Estimated by a model fitted to DFT

1. CuAu-I ordered InGaAs2 (#115), substitutional Sn on the Ga site next to substitutional Al on the In site, ordered alloy structure: ML-HSE06 binding energy (positive if they attract) (Al_In(0) + Sn_Ga(+1) → Al_In–Sn_Ga(+1)) 0 eV
2. HfZrO4 (#7), substitutional Mn on the Hf site next to substitutional Al on the Zr site, ordered alloy structure: ML-predicted HSE06 binding energy (positive if they attract) (Al_Zr(-1) + Mn_Hf(-1) → Al_Zr–Mn_Hf(-2)) 0.06 eV